Predictions of a model fitted to DFT for known or invented materials (not first-principles results).

ML-r2SCAN run on (0001) Rh10Ru8Cr2Nb surface [#166] finished: γ_surf = 2.25 J/m2
an ML model of the study of a defect (r2SCAN+rVV10, against HSE06's band edges) run on Bi4SiSe7 [#164], oxygen interstitial defect (remark: further charges may be stable) finished: mid-gap defect formation energy in the most favourable chemical-potential limit = 1.13 eV
ML-PBEsol run on (011) ZnW3 surface [#62] finished: vacuum work function = 4.50 eV
ML-r2SCAN with HSE06 band edges run on Ga3AlN4 [Cm], interstitial Ga, in the growth that favours it most (remark: further charges may be stable) finished: defect formation energy E^f for a mid-gap Fermi level = 6.22 eV